About these data: all values are estimated by a machine-learned model of the named method and are neither calculated nor measured. Some random noise has been added.

The Eb (neutral pair from neutral constituents, energy cost of separating the pair) obtained with ML-predicted DFT-HSE06 for a pair made of a Sc substitutional on Si and Mn at an interstitial site in zinc-blende Si₀.₅Ge₀.₅ (ordered arrangement of the alloy atoms) is 1.6 eV.
For a dopant-vacancy complex of composition Ge4V in Si after capturing the C_i defect, the trap binding energy (last interstitial only, all species neutral, positive if trapped) expected from ML-predicted DFT-HSE06 is 4.86 eV.
What does ML-predicted DFT-HSE06 give for the binding energy (positive if they attract) (between neutral defects) of the Ni–P complex (NiGe–PGe) in zinc-blende SiGe (F-43m, ordered alloy structure)? about 1.4 eV.
The ML-predicted DFT-HSE06 functional places the binding energy Eb (isolated defects minus complex) for neutral pair from neutral constituents for a defect pair of a Ru substitutional on Ge and a N substitutional on Ge in zinc-blende Si0.5Ge0.5 (modeled as an ordered alloy) at about 1.9 eV.
With the ML-predicted DFT-HSE06 functional, the binding energy of the complex (neutral pair from neutral constituents, positive if bound) for a silver interstitial paired with niobium on a lattice site in diamond-cubic germanium works out to 1.9 eV.
The ML-predicted DFT-HSE06 number for the attachment energy (one extra neutral interstitial joining a neutral cluster, positive if bound) of an interstitial zinc atom bound to a vacant site bordered by two Sn in substitutional positions in diamond-cubic Ge (Fd-3m, No. 227) is 3.17 eV.
Within the ML-predicted DFT-HSE06 approximation, the binding energy (neutral defects, energy cost of separating the pair) for the Pt-Au pair (Pt_i–Au_i) in zinc-blende Si0.5Ge0.5 (F-43m, ordered mixed crystal) takes the value 1.5 eV.
When the platinum interstitial bound to the dopant-decorated vacancy Se2V in diamond-cubic germanium (remark: all defects neutral) is treated with ML-predicted DFT-HSE06, the stepwise interstitial binding energy is 2.67 eV.
Turning to a single Se2C2V defect in diamond-cubic Ge (Fd-3m), the ML-predicted DFT-HSE06 total complex binding energy (summed formation energies of the neutral constituents minus that of the neutral cluster) amounts to about 5.15 eV.
[ML-predicted DFT-HSE06] The binding energy (positive if they attract) (between neutral defects) for a nearest-neighbor Se_{Si}–Mnᵢ pair in diamond cubic elemental silicon (Fd3̄m) is about 0.7 eV.
ML-predicted DFT-HSE06 puts the total binding energy (energy released on assembling the neutral cluster from isolated neutral defects) for a vacancy decorated with one Al and one N on adjacent substitutional sites in α-Ge at about 2.0 eV.
